Surrogate-model predictions for real and hypothetical materials (not first-principles results)

Within ML-r²SCAN, CaZrPd2As2 (P63/mmc) is found to have a N(E<sub>F</sub>) of 0.401 per eV per atom.